Surrogate-model predictions

{"formula": "alpha-aluminum oxide", "case": "complex of interstitial Cu and interstitial F", "xc": "ML-estimated HSE06", "remark": "shallow levels aren't counted", "(2+/1+) level's depth below the conduction band minimum [eV]": 6.76}